Estimates from a network trained on simulations for materials that may not exist.

ML-r2SCAN+rVV10 predicts that Fm-3m TaC(100) on Im-3m W(110) has a work function difference (film minus the substrate) of -1.35 eV.